Rough figures, taken from calculations and perturbed at random

We ran approximate HSE06 on an O vacancy in alpha-Al2O3 in R-3c and found that its transition level below conduction band (0/-2) is 0.21 eV.
When the P-on-C substitution next to the Sc-on-Si substitution in 4H-SiC is calculated with approximate HSE06, the binding energy (positive if they attract) (P_C(+1) + Sc_Si(-1) → P_C–Sc_Si(0)) is 0.36 eV.
When Lu on Hf's site next to S on O's site in m-HfO2 is calculated with approximate HSE06 (remark: a level of Lu_Hf–S_O may be missing), the energy gain upon Lu_Hf(-1) + S_O(+2) → Lu_Hf–S_O(+1) is 0.25 eV.